Estimates, from a fitted model

Columns: ML-estimated band gap energy [eV]; ML-estimated shear modulus G [GPa]; ML-estimated melting temperature [K]
Al₀.₁₆Cd₀.₈₄Sb₀.₁Te₀.₉, 1.46 15.1 1100
BeCd₂Se₃ [Cmc2₁], 2.54 22.5 1400
BeS₂, 3.21 54 1200
IInO₂, 2.07 30.3 1300
Ga₄GeSe₆.₉₈Te₀.₀₂, 2.45 20.0 1100
Nb₀.₂₅Ta₀.₇₅Se₂Br₂, 1.30 12.3 890
Tl₀.₄K₀.₆TmTe₂, 1.54 18.5 1500
Ca₄O₁₃Tb₆, 5.17 63 2300